Zn2SiO5 in Imm2
functional: ML-r2SCAN meta-GGA
electronic band gap at the r2SCAN level without SOC: 3.0 eV

La₃AgSiS₇ in P6₃, #173
functional: ML-r2SCAN meta-GGA
electronic band gap at the r2SCAN level without SOC: 2.2 eV

Ag2S5O16 in C2/c
functional: ML-r2SCAN meta-GGA
electronic band gap at the r2SCAN level without SOC: 3.3 eV

GeSbSe in Pnna
functional: ML-r2SCAN meta-GGA
electronic band gap at the r2SCAN level without SOC: 1.4 eV

BiScSe₃ in R3m, #160
functional: ML-r2SCAN meta-GGA
electronic band gap at the r2SCAN level without SOC: 1.4 eV

HfZr₂O₆ in C2/m, #12
functional: ML-r2SCAN meta-GGA
electronic band gap at the r2SCAN level without SOC: 4.3 eV

FrInH₄ in P2₁/c, #14
functional: ML-r2SCAN meta-GGA
electronic band gap at the r2SCAN level without SOC: 4.4 eV

Ca₂MgSnCl₈ in P2/m, #10
functional: ML-r2SCAN meta-GGA
electronic band gap at the r2SCAN level without SOC: 3.7 eV

Ca₆Mg₃InAs₃N₄ in P31m, #157
functional: ML-r2SCAN meta-GGA
electronic band gap at the r2SCAN level without SOC: 1.2 eV

ordered MgI₀.₅Br₁.₅ in P3̄m1, #164
functional: ML-r2SCAN meta-GGA
electronic band gap at the r2SCAN level without SOC: 4.7 eV

C₉H₉P₅O₃ in Cc, #9
functional: ML-r2SCAN meta-GGA
electronic band gap at the r2SCAN level without SOC: 4.0 eV

Sr₂Mg₃(PO₄)₂(TeO₃)₂ in P2₁/c, #14
functional: ML-r2SCAN meta-GGA
electronic band gap at the r2SCAN level without SOC: 4.7 eV

Rb2PdBrCl3 in Amm2
functional: ML-r2SCAN meta-GGA
electronic band gap at the r2SCAN level without SOC: 1.6 eV

Li₆YbIn₂Ga₃O₁₂ in P1̄, #2
functional: ML-r2SCAN meta-GGA
electronic band gap at the r2SCAN level without SOC: 1.3 eV

AsH₈C₉F₂ in P1̄, #2
functional: ML-r2SCAN meta-GGA
electronic band gap at the r2SCAN level without SOC: 3.5 eV

C₆H₁₆Se₆O₆ in P2₁/c, #14
functional: ML-r2SCAN meta-GGA
electronic band gap at the r2SCAN level without SOC: 2.6 eV

K₁₆AtCl₃F₁₂ in Cmmm, #65
functional: ML-r2SCAN meta-GGA
electronic band gap at the r2SCAN level without SOC: 3.9 eV

Na₂Li₃In₄AgSb₁₄ in Ibam, #72
functional: ML-r2SCAN meta-GGA
electronic band gap at the r2SCAN level without SOC: 0.4 eV

Li₂SF₆ in P6₃mc, #186
functional: ML-r2SCAN meta-GGA
electronic band gap at the r2SCAN level without SOC: 5.2 eV

Na2Sc3BiSb3ClO15 in P-1
functional: ML-r2SCAN meta-GGA
electronic band gap at the r2SCAN level without SOC: 2.2 eV

KBi(SO4)2 in R-3
functional: ML-r2SCAN meta-GGA
electronic band gap at the r2SCAN level without SOC: 4.9 eV

(NO₂)AsCl₆ in C2/m, #12
functional: ML-r2SCAN meta-GGA
electronic band gap at the r2SCAN level without SOC: 2.6 eV

C₁₅H₁₇MgO₂Ir in P1̄, #2
functional: ML-r2SCAN meta-GGA
electronic band gap at the r2SCAN level without SOC: 2.9 eV

BaSrSc2F10 in I4/mmm
functional: ML-r2SCAN meta-GGA
electronic band gap at the r2SCAN level without SOC: 6.8 eV

LiInW₂O₈ in C2/c, #15
functional: ML-r2SCAN meta-GGA
electronic band gap at the r2SCAN level without SOC: 3.7 eV

Ag₂SnTeSe₂ in Cmc2₁, #36
functional: ML-r2SCAN meta-GGA
electronic band gap at the r2SCAN level without SOC: 0.3 eV

LiAuI₂Cl₂ in C2/c, #15
functional: ML-r2SCAN meta-GGA
electronic band gap at the r2SCAN level without SOC: 0.9 eV

ZnSe2 in Pa-3
functional: ML-r2SCAN meta-GGA
electronic band gap at the r2SCAN level without SOC: 1.1 eV

Li2Ba2Al(PO4)3 in P21/c
functional: ML-r2SCAN meta-GGA
electronic band gap at the r2SCAN level without SOC: 5.9 eV

Na₅Ti₂Sn₂O₉(PO₄) in P1̄, #2
functional: ML-r2SCAN meta-GGA
electronic band gap at the r2SCAN level without SOC: 3.4 eV

YMgInTe₃ in Cmcm, #63
functional: ML-r2SCAN meta-GGA
electronic band gap at the r2SCAN level without SOC: 1.4 eV

C₈H₁₁AlO₄ in P1̄, #2
functional: ML-r2SCAN meta-GGA
electronic band gap at the r2SCAN level without SOC: 4.2 eV